ML estimates (not first-principles results):

ML-r²SCAN+rVV10 predicts that monolayer ZrSe2/TaN(110) has a work of separation without relaxation of 1.82 J/m2.

ML-r²SCAN+rVV10 gives monolayer ZrS3/Pb(100) a work of separation without relaxation of 0.36 J/m2.

ML-r²SCAN+rVV10 predicts that monolayer PtS2/Mo(111) has a work of separation without relaxation of 4.37 J/m2.

ML-r²SCAN+rVV10 predicts that monolayer antimonene/Fe(110) has a work of separation without relaxation of 1.65 J/m2.

ML-r²SCAN+rVV10 predicts that monolayer WSSe (Se side down)/Ni(111) has a work of separation without relaxation of 1.03 J/m2.

ML-r²SCAN+rVV10 predicts that monolayer PbI2/Hf(0001) has a work of separation without relaxation of 2.65 J/m2.

ML-r²SCAN+rVV10 gives monolayer SnO on RhTe2 a work of separation without relaxation of 0.33 J/m2.

ML-r²SCAN+rVV10 gives monolayer BiOBr/Ti(0001) a work of separation without relaxation of 2.52 J/m2.